* Cu7GaAl6O14 (R-3): ML-r2SCAN shear modulus 83 GPa
* AcZn$_3$Ga$_9$Ni$_2$ (P4/mnc, tetragonal): ML-r2SCAN+rVV10 bulk modulus 91 GPa
* Ag$_2$CoGeO$_4$(010) (Pc, monoclinic), from the bulk band edges: ML-HSE06 ionization energy 6.55 eV
* a-ZrAlHfO$_x$N$_y$ (Zr:Al:Hf = 36:33:31, O:N = 83:17): ML-r2SCAN (remark: a learned potential made the glass) static dielectric constant 19.1
* bilayer NbCuTe2: ML-r2SCAN+rVV10 (remark: this method failed a lab check) work of separation 0.377 J/m²
* a-SiAlZnO$_x$N$_y$ (Si:Al:Zn = 75:18:7, O:N = 50:50): ML-r2SCAN+rVV10 (remark: a learned potential made the glass) Young's modulus 163 GPa
* ErNpO$_4$ (P2/c, monoclinic): ML-r2SCAN and HSE06 static permittivity 18.2
* ScTa$_2$B$_4$(031) (Immm, orthorhombic): ML-r2SCAN surface energy 3.25 J/m2